Crystal & Symmetry & System & Method & Remark & Result \\
\hline
triclinic Sc$_2$BaTiO$_6$(01-2) slab & P-1 & - & ML-r²SCAN+U & - & surface energy 0.89 J/m2 \\
K0.5Ag0.5Ta0.75Nb0.25O3/SrZr0.25Hf0.75O3 on PrScO3(001) & - & - & an ML model of a dielectric-dependent hybrid + SOC & this method failed a lab check & electron barrier from the first layer into the second 2.33 eV \\
B5P3S3 & Cm & (113) surface & ML-r²SCAN+rVV10 & - & surface energy 1.48 J/m2 \\
amorphous Hf67In20Zr13 oxide & - & - & ML-r²SCAN+rVV10 & a learned potential made the glass & formation energy -3.38 eV/atom \\
melt-quenched amorphous HfSiGeON (17.1 at.% Hf, 10.9 at.% Si, 8.4 at.% Ge, 45.9 at.% O and 17.8 at.% N) & - & - & ML-r²SCAN & a learned potential made the glass & static dielectric constant 13.0 \\
monoclinic Ba$_6$CaMg$_2$Al$_2$P$_8$ & C2/c & - & ML-r²SCAN and r²SCAN+rVV10 & - & electronic permittivity 7.58 \\
film of TiSi$_2$ (021) [Cmcm] on cubic LaAlO$_3$ (110) & - & - & ML-r²SCAN+rVV10 & this method failed a lab check & work of separation 1.28 J/m² \\
orthorhombic BaSi$_2$Ni$_2$Ge$_2$Pd & Pnma & - & ML-r²SCAN & - & estimated band gap 0.00 eV \\
melt-quenched amorphous silicon boron aluminum oxide (B/(Si+B+Al) = 0.39, Al/(Si+B+Al) = 0.08) & - & - & ML-r²SCAN+rVV10 & a learned potential made the glass & density 2.09 g/cm³ \\
Er in contact with AlN (000-1) & - & - & ML-r²SCAN & - & interface energy 0.20 J/m² \\
triclinic C$_5$H$_{15}$B$_{10}$IO$_2$ & P-1 & iodine vacancy & ML-HSE & further charges may be stable & transition level above valence band (0/-1) 4.19 eV \\
NaTaO$_3$–SrHf$_x$Sn$_{1-x}$O$_3$ (x = 0.25) heterointerface grown on YGa$_{0.75}$Lu$_{0.25}$O$_3$(001) & - & - & an ML model of a dielectric-dependent hybrid + SOC & this method failed a lab check & electron barrier from the first layer into the second 1.02 eV \\
orthorhombic ScTi$_4$N$_6$(061) slab & Cmcm & - & an ML model of the study of adsorption in HSE06+D4 (starting from r²SCAN's structures) & - & adsorption energy of H by HSE06+D4 -0.88 eV \\
film of zircon-type HfSiO$_4$ (110) on orthorhombic SrHfO$_3$ (010) & - & - & ML-r²SCAN+rVV10 & this method failed a lab check & work of separation 1.37 J/m² \\
monoclinic BaMnS$_3$ & C2/c & - & ML-HSE & - & estimated band gap 0.89 eV \\
tetragonal La$_7$Nb$_2$Zn & P4/mbm & - & ML-r²SCAN & - & resistivity at 300 K 236 μΩ cm \\